Estimates, from a fitted model

Columns: ML-estimated formation enthalpy [eV/at.]; ML-estimated Debye temperature [kelvin]
La$_3$Mn$_9$Pd$_2$ = -0.24 240
CaSnZr = -0.61 280
Ca(LiO)$_2$ = -2.55 720
Cu$_{12}$Se$_{13}$F$_4$ = -0.44 210
TiCo$_2$In = -0.35 390
TcH4 = 0.11 460
Cr$_4$In$_3$Sb$_2$As$_5$ = -0.22 250
Li$_{1.884}$Zn$_{0.0326}$Mn$_{0.0058}$O [#225] = -2.04 890
CsAlH$_4$ [#225] = -0.31 190
TeBr$_2$ = -0.32 130
K$_2$Te$_3$O$_7$ = -1.47 230
PTmS$_4$ = -1.18 260
Si$_2$Rh$_2$S$_7$ = -0.68 330
SrBa(CO$_3$)$_2$ [#148] = -2.52 340
Ni2Cu [I4/mmm] = -0.01 420
ReSO = -1.00 420
SrSnH$_4$ = -0.27 280
MnCo$_6$O$_{10}$ = -1.38 530
B3In2N7Sr3 = -0.94 370
RbAgCl$_2$ = -1.44 160
ErAlO$_3$ = -3.77 600
TlSn$_2$ = -0.01 120
Ho$_2$Zn$_3$In$_4$S$_{12}$ [#12] = -1.17 260
Ba4TeF6 = -3.74 240
Bi$_{0.7}$S$_{0.3}$ [#166] = -0.17 150
Mg$_7$Mn$_3$ = 0.03 390
Co$_{71}$Si$_{29}$ = -0.37 480
KNdO$_2$ = -2.93 370
SrP$_5$ = -0.52 260
Cs2Co3S5 = -0.82 210
Zr2In2Se7 = -1.09 190
NiH$_8$CrSe$_8$ = -0.25 210